crystal & method & remark & n-type SBH [eV] \\
\hline
Fm-3m Ag(100) on Pnma BaCu2Se2(100) & ML-r2SCAN+rVV10 with HSE06 band edges & this method failed a lab check & 0.95 \\
GaN(110) [F-43m] with a NbN(10-10) [P-6m2] overlayer & ML-r2SCAN+rVV10 with HSE06 band edges & this method failed a lab check & 1.11 \\
NaH(100) [Fm-3m] with a NbSe2(0001) [P63/mmc] overlayer & ML-r2SCAN+rVV10 with HSE06 band edges & this method failed a lab check & 4.41 \\
BeAl2O4(010) [Pnma] with a ScPt(110) [Pm-3m] overlayer & ML-r2SCAN+rVV10 with HSE06 band edges & this method failed a lab check & 3.41 \\
P42/mnm RuO2(100) on Fm-3m Tl2PtCl6(110) & ML-r2SCAN+rVV10 with HSE06 band edges & this method failed a lab check & 0.61 \\
PdSe(110) [Fm-3m] with a Cr(110) [Im-3m] overlayer & ML-r2SCAN+rVV10 with HSE06 band edges & this method failed a lab check & 0.22 \\
Li2CeN2(0001) [P-3m1] with a ScB12(100) [Fm-3m] overlayer & ML-r2SCAN+rVV10 with HSE06 band edges & this method failed a lab check & 0.66 \\
KN3(001) [I4/mcm] with a V8N(110) [P42/mnm] overlayer & ML-r2SCAN+rVV10 with HSE06 band edges & this method failed a lab check & 2.67 \\
ZrGeO4(001) [I41/a] with a Ti5Si4(001) [P41212] overlayer & ML-r2SCAN+rVV10 with HSE06 band edges & this method failed a lab check & 1.15 \\
HfO2(101) [P42/nmc] with a Pt2Ge3(100) [Pnma] overlayer & ML-r2SCAN+rVV10 with HSE06 band edges & this method failed a lab check & 2.53 \\
Ba2PbO4(001) [I4/mmm] with a RhSi(100) [P213] overlayer & ML-r2SCAN+rVV10 with HSE06 band edges & this method failed a lab check & -0.08 \\
P6/mmm LaCu2(0001) on P42/mbc SeO2(100) & ML-r2SCAN+rVV10 with HSE06 band edges & this method failed a lab check & 1.90 \\
Ca4Bi2O(001) [I4/mmm] with a Mo3Si(110) [Pm-3n] overlayer & ML-r2SCAN+rVV10 with HSE06 band edges & this method failed a lab check & 0.47 \\
Sr3SiO5(101) [P4/ncc] with an Ir(100) [Fm-3m] overlayer & ML-r2SCAN+rVV10 with HSE06 band edges & this method failed a lab check & 3.19 \\
Pm-3m RuAl(110) on Fm-3m CrN(100) & ML-r2SCAN+rVV10 with HSE06 band edges & this method failed a lab check & 0.42 \\
SrBiO3(010) [P21/c] with an Al(100) [Fm-3m] overlayer, coincidence cell 2 & ML-r2SCAN+rVV10 with HSE06 band edges & this method failed a lab check & -0.17 \\
Sb2S3(100) [Pnma] with a ZrSi2(010) [Cmcm] overlayer & ML-r2SCAN+rVV10 with HSE06 band edges & this method failed a lab check & 0.58 \\
P6/mmm YSi2(10-10) on Fd-3m Ge(100) & ML-r2SCAN+rVV10 with HSE06 band edges & this method failed a lab check & 0.56 \\
InSbS3(001) [Pnma] with a Sc5Si3(10-10) [P63/mcm] overlayer & ML-r2SCAN+rVV10 with HSE06 band edges & this method failed a lab check & 0.39 \\
CrSi2(10-10) [P6222] with a NbIr(100) [P4/mmm] overlayer & ML-r2SCAN+rVV10 with HSE06 band edges & this method failed a lab check & 1.12 \\
Sr2NI(0001) [R-3m] with a Sn(110) [I41/amd] overlayer & ML-r2SCAN+rVV10 with HSE06 band edges & this method failed a lab check & 1.09 \\
CsPbCl3(100) [Pm-3m] with a NbN(100) [Fm-3m] overlayer & ML-r2SCAN+rVV10 with HSE06 band edges & this method failed a lab check & -0.22 \\
LaOS(201) [Cmce] with a TaC(100) [Fm-3m] overlayer & ML-r2SCAN+rVV10 with HSE06 band edges & this method failed a lab check & 1.11 \\
BAs(110) [F-43m] with a ZrB12(100) [Fm-3m] overlayer & ML-r2SCAN+rVV10 with HSE06 band edges & this method failed a lab check & 1.39 \\
AlN(11-20) [P63mc] with an YbSi2(10-11) [P6/mmm] overlayer & ML-r2SCAN+rVV10 with HSE06 band edges & this method failed a lab check & 2.52 \\
Pm-3m LaZn(110) on I4/mmm Ca4P2O(001) & ML-r2SCAN+rVV10 with HSE06 band edges & this method failed a lab check & 0.21 \\
CaTiO3(001) [Pnma] with a Cu(100) [Fm-3m] overlayer & ML-r2SCAN+rVV10 with HSE06 band edges & this method failed a lab check & 0.27 \\
CaMg2As2(0001) [P-3m1] with a MgAg(110) [Pm-3m] overlayer & ML-r2SCAN+rVV10 with HSE06 band edges & this method failed a lab check & 1.00 \\
BaSrTi2O6(100) [I4mm] [perovskite (110)] with a Zr5Ge3(10-10) [P63/mcm] overlayer & ML-r2SCAN+rVV10 with HSE06 band edges & this method failed a lab check & 0.05 \\
P213 RhSi(100) on P-3m1 SrZn2P2(0001) & ML-r2SCAN+rVV10 with HSE06 band edges & this method failed a lab check & 0.81 \\
ScAl3N4(010) [Cm] [wurtzite (11-20)] with an YSe(100) [Fm-3m] overlayer & ML-r2SCAN+rVV10 with HSE06 band edges & this method failed a lab check & 1.60 \\
Pm-3m TmIn3(100) on C2/m MgV2O6(001) & ML-r2SCAN+rVV10 with HSE06 band edges & this method failed a lab check; 4f levels left out & 0.49 \\